Correction: the ML-estimated highest phonon frequency of K2Lu2O10Ti3 is 790 cm^-1. Correction: the ML-estimated highest phonon frequency of BaCsFMnO3 is 670 cm^-1. Correction: the ML-estimated highest phonon frequency of PbS2 is 470 cm^-1. Correction: the ML-estimated highest phonon frequency of Al0.08Ga0.92As (F-43m) is 390 cm^-1. Correction: the ML-estimated highest phonon frequency of Pr2Pt is 140 cm^-1. Correction: the ML-estimated highest phonon frequency of Br0.9NF0.1 is 1300 cm^-1. Correction: the ML-estimated highest phonon frequency of As3K4TbZn is 220 cm^-1. Correction: the ML-estimated highest phonon frequency of Ag2NaTl0.99Ce0.01F6 is 470 cm^-1.